{"formula": "ZrO(SO₄) (zirconyl sulfate)", "sg": "P-1", "case": "(001) facet, from the bulk band edges", "xc": "ML-HSE06", "ionization energy [eV]": 9.99}
{"formula": "glassy P-Al-O (cation ratio P:Al = 63:37)", "xc": "ML-r2SCAN", "remark": "a learned potential made the glass", "static relative permittivity": 4.63}
{"formula": "Ca₆V₃Bi₂Cl₃O₁₅", "sg": "Pbcm", "xc": "ML-DD-r2SCANH with spin-orbit coupling", "predicted band-gap energy [eV]": 5.46}
{"formula": "YF₃ (yttrium fluoride)", "sg": "R-3c", "case": "neutral missing yttrium atom, under yttrium-rich conditions", "xc": "ML-r2SCAN", "E_f [eV]": 16.49}
{"formula": "Y3Pt5Bi5", "sg": "R3m", "case": "(0001) surface", "xc": "ML-r2SCAN+rVV10", "surface energy γ [J m-2]": 0.82}
{"formula": "Ga₂AsSb(110)/Zr₃Cu₄Si₂ interface", "xc": "ML-r2SCAN", "interface energy [J m-2]": 0.51}
{"formula": "Ta₂IrS₆", "sg": "C2/m", "xc": "ML-r2SCAN", "intrinsic resistivity at 300 K [micro-ohm cm]": 109}
{"formula": "Os₃Ir/a-Al₂O₃ gate stack", "xc": "ML-r2SCAN", "remark": "a learned potential made the glass", "unrelaxed work of separation [J m-2]": 1.67}
{"formula": "Zr2Pd9Au", "sg": "P4/mmm", "xc": "ML-r2SCAN", "shear modulus G [GPa]": 70}
{"formula": "Ca₃GeO(121) covered by TmTl(100)", "xc": "ML-r2SCAN+rVV10 with HSE06 band edges", "remark": "this method failed a lab check; 4f levels left out", "n-SBH [eV]": 0.56}
{"formula": "Re(0001) bonded to zinc blende-type BN(110)", "xc": "ML-r2SCAN+rVV10", "remark": "this method failed a lab check", "work of separation [J m-2]": 2.29}
{"formula": "SrAs", "sg": "P-62m", "case": "tin-on-arsenic substitution", "xc": "ML-HSE06", "remark": "further charges may be stable", "E(−/0) - E_VBM [eV]": 0.54}
{"formula": "hübnerite (manganese tungstate)", "case": "hydrogen at an interstitial site", "xc": "ML-DD-RSH-CAM", "remark": "further charges may be stable", "E(0/+) - E_VBM [eV]": 3.40}
{"formula": "MgPd₂As", "sg": "Pnma", "xc": "ML-PBEsol", "intrinsic resistivity at 300 K [micro-ohm cm]": 52}
{"formula": "glassy (Zr₀.₅₄Ge₀.₄₆)O₂", "xc": "ML-r2SCAN with HSE06's shift", "remark": "a learned potential made the glass; this method failed a lab check", "predicted Tauc gap energy ET [eV]": 5.15}
{"formula": "LaAl₃Te₆(100) surface", "sg": "Cc", "case": "from the bulk band edges", "xc": "ML-HSE06", "ionization energy [eV]": 5.85}